Machine-learning estimates, not calculations

With surrogate r2SCAN+rVV10, we obtain for the I-4 ZnAl2Se4(100)/I-42d ZnSiAs2(100) interface a W_sep of 0.8 J/m^2.

Calculations on the Cmcm NiB(010)/Pm-3m KTaO3(110) interface with surrogate r2SCAN+rVV10 (remark: this method failed a lab check: work of separation) yield a W_sep of 0.8 J/m^2.

Calculations on the Fm-3m Li2Te(111)/P-4m2 AlGaAs2(001) [zincblende (100)] interface with surrogate r2SCAN+rVV10 yield a W_sep of 0.6 J/m^2.

With surrogate r2SCAN+rVV10, we obtain for the Cmcm Pd3S(111)/P63/mmc Ta2AlC(0001) interface a W_sep of 4.6 J/m^2.

Calculations on the Pnma Pt2Ge3(201)/P63/mmc TiSe(10-10) interface with surrogate r2SCAN+rVV10 yield a W_sep of 1.4 J/m^2.

Calculations on a Pb(111)/scheelite-structured LiYF4(101) stack with surrogate r2SCAN+rVV10 (remark: this method failed a lab check: a work of adhesion's change between two substrates) yield a W_sep of 0.3 J/m^2.

With surrogate r2SCAN+rVV10, we obtain for Fm-3m Ca(111) on Fm-3m Rb2O(110) (remark: this method failed a lab check: work of separation) a W_sep of 0.8 J/m^2.

With surrogate r2SCAN+rVV10, we obtain for a La(001)/monazite-structured LaPO4(001) stack (remark: this method failed a lab check: a work of adhesion's change between two substrates) a W_sep of 1 J/m^2.

With surrogate r2SCAN+rVV10, we obtain for the R-3c Ni3C(10-14)/P63/mmc Ti(10-10) interface a W_sep of 5.8 J/m^2.

Calculations on Pm-3m LaMg(100) on Cmcm La3TaO7(110) with surrogate r2SCAN+rVV10 (remark: this method failed a lab check: work of separation) yield a W_sep of 1.4 J/m^2.

With surrogate r2SCAN+rVV10, we obtain for an In(101)/Ti-terminated 211 MAX-structured Ti2AlC(0001) stack (remark: this method has passed no lab check, and failed one on pairs that react) a W_sep of 3.2 J/m^2.

Calculations on the Pnnm RuSb2(010)/P4/nmm ThOTe(001) interface with surrogate r2SCAN+rVV10 yield a W_sep of 0.4 J/m^2.